Surrogate-model predictions

Within estimated HSE06, C on Ga's site next to a vacancy of Ga in zinc-blende GaSb (space group F-43m) (remark: shallow levels aren't counted) is found to have a transition level above valence band (-1/-2) of 0.22 eV.
A nearest-neighbor N_C–Te_C pair in 4H-silicon carbide (space group No. 186) was studied in ML-predicted HSE06, where its binding energy (positive if they attract) (Fermi level at mid-gap) equals -0.7 eV.
Within ML-predicted HSE06, a nearest-neighbor B_Al–Cuᵢ pair in α-alumina (space group No. 167) is found to have a binding energy (positive if they attract) (Fermi level at the valence band's top) of -0.2 eV.
Within ML-HSE06, a nearest-neighbor N_C–Clᵢ pair in cubic carbon (space group No. 227) (remark: shallow levels aren't counted) is found to have a transition level above valence band (+1/0) of 1.96 eV.
Within ML-HSE06, a nearest-neighbor Mn_Al–Nᵢ pair in w-aluminum nitride is found to have a binding energy (positive if they attract) (Fermi level at the valence band's top) of -0.98 eV.
Within estimated HSE06, a nearest-neighbor P_Zr–Hᵢ pair in monoclinic zirconia is found to have a binding energy (positive if they attract) (between neutral defects) of 3.4 eV.
Within ML-HSE06, a nearest-neighbor Ba_Sn–C_O pair in cassiterite (tin dioxide) (remark: shallow levels aren't counted) is found to have a transition level above valence band (+4/+2) of 1.59 eV.
A nearest-neighbor Hf_Ga–V_Ga pair in monoclinic IGZO (space group No. 10) (ordered alloy) was studied in ML-predicted HSE06 (remark: shallow levels aren't counted), where its transition level above valence band (+1/-1) equals 1.3 eV.
Within estimated HSE06, a nearest-neighbor B_Si–Kᵢ pair in zircon-type hafnium silicate is found to have a binding energy (positive if they attract) (between neutral defects) of 6.69 eV.
Within ML-estimated HSE06, a nearest-neighbor As_Si–Pd_Si pair in c-silicon (remark: shallow levels aren't counted) is found to have a transition level above valence band (0/-1) of 1.02 eV.
Interstitial Cr next to interstitial O in α-quartz SiO2 (space group P3221) was studied in ML-estimated HSE06, where its binding energy (positive if they attract) (Cr_i(+2) + O_i(0) → Cr_i–O_i(+2)) equals 1.04 eV.
A nearest-neighbor Nb_Hf–P_O pair in m-hafnium oxide was studied in ML-HSE06, where its binding energy (positive if they attract) (Nb_Hf(+1) + P_O(+7) → Nb_Hf–P_O(+8)) equals -1.14 eV.
Within ML-estimated r²SCAN, vacancy-assisted diffusion of substitutional Si on Zn sites in zinc-blende ZnTe (space group No. 216) (net charge 0) is found to have a migration barrier of 1.75 eV.
Within ML-estimated HSE06, a nearest-neighbor Ag_Zn–P_O pair in zincite (zinc oxide) (remark: shallow levels aren't counted) is found to have a transition level above valence band (+4/+2) of 0.7 eV.
Within estimated r²SCAN, vacancy-assisted diffusion of substitutional Se on O sites in rutile germanium dioxide (space group No. 136) (net charge 0) is found to have a migration barrier of 3.81 eV.
A nearest-neighbor N_As–W_B pair in cubic boron arsenide (space group No. 216) was studied in ML-predicted HSE06, where its binding energy (positive if they attract) (between neutral defects) equals 1.61 eV.
Within estimated HSE06, a nearest-neighbor In_Ga–Naᵢ pair in ZB gallium arsenide is found to have a binding energy (positive if they attract) (In_Ga(0) + Na_i(+1) → In_Ga–Na_i(+1)) of 0.04 eV.
Within surrogate HSE06, a nearest-neighbor As_Hf–B_Hf pair in monoclinic HZO (space group No. 7) (ordered alloy) is found to have a binding energy (positive if they attract) (between neutral defects) of 3.39 eV.
A nearest-neighbor C_Ti–Coᵢ pair in rutile titanium dioxide was studied in ML-HSE06 (remark: shallow levels aren't counted), where its transition level above valence band (+4/+3) equals 0.28 eV.
A nearest-neighbor P_Ga–Clᵢ pair in wurtzite gallium nitride was studied in ML-estimated HSE06, where its binding energy (positive if they attract) (between neutral defects) equals 1.81 eV.
A nearest-neighbor Coᵢ–Hᵢ pair in zinc-blende ZnSe was studied in ML-predicted HSE06, where its binding energy (positive if they attract) (Co_i(+1) + H_i(+1) → Co_i–H_i(+2)) equals -0.14 eV.
Within estimated HSE06, a nearest-neighbor B_Ga–Sc_Ga pair in monoclinic gallium oxide (remark: shallow levels aren't counted) is found to have a transition level above valence band (+1/0) of 0.65 eV.
Within surrogate HSE06, a nearest-neighbor Ge_B–La_B pair in c-boron nitride is found to have a binding energy (positive if they attract) (Fermi level at the valence band's top) of -0.53 eV.
A nearest-neighbor Fe_La–Crᵢ pair in hexagonal lanthanum oxide was studied in surrogate HSE06, where its binding energy (positive if they attract) (Fe_La(-1) + Cr_i(0) → Fe_La–Cr_i(-1)) equals 1.19 eV.